Within ML-r2SCAN meta-GGA, zinc tin nitride (P4_12_12) is found to have a K0 of 143 GPa.

Within ML-HSE06 hybrid DFT, Cs2Tl2Te2S (C2/m) is found to have a predicted Eg of 0.31 eV.

SiBaON glass (24.8 at.% Si, 15.9 at.% Ba, 46.8 at.% O and 12.5 at.% N) was studied in ML-r2SCAN meta-GGA (remark: a learned potential made the glass), where its zero-frequency dielectric constant equals 10.4.

Within ML-r2SCAN meta-GGA, SiYMgON glass (28 at.% Si, 5.2 at.% Y, 4.1 at.% Mg, 52 at.% O and 10.7 at.% N) (remark: a learned potential made the glass) is found to have a zero-frequency dielectric constant of 7.26.

Within ML-r2SCAN meta-GGA, K5TlF6 (C2/m) is found to have an effective hole mass of 8.0 m_e.

Within ML-DD-RSH-CAM, a substitutional palladium impurity at the calcium site (PdCa) in calcium monoaluminate (P2_1/m) (remark: further charges may be stable) is found to have a (0/-) level relative to the valence band maximum of 5.54 eV.

Within ML-r²SCAN with hybrid band edges, amorphous Ge0.9Al0.1O1.95 on a ML WSe2 substrate (remark: a learned potential made the glass; this method failed a lab check) is found to have a conduction band offset (CBO, the insulator relative to the semiconductor) of -0.05 eV.

Al2CSbZr4 (P4_2/nmc) was studied in ML-GGA-PBEsol, where its predicted Eg equals 0.00 eV.

Ag on Be's site in AgBe2AlTe4 (I-42m) was studied in ML-HSE06 hybrid DFT (remark: further charges may be stable), where its (0/-) level relative to the valence band maximum equals 0.17 eV.

BAs(110) covered by V2C was studied in ML-r2SCAN meta-GGA, where its interface energy per unit area equals 1.73 J m-2.

A single manganese impurity atom in body-centered tetragonal indium metal was studied in ML-r2SCAN meta-GGA, where its enthalpy of solution from the pure element equals 0.41 eV.

Within ML-r²SCAN+rVV10, tantalum titanium niobium oxide (TaTiNbO7) (Pcca) is found to have a K0 of 154 GPa.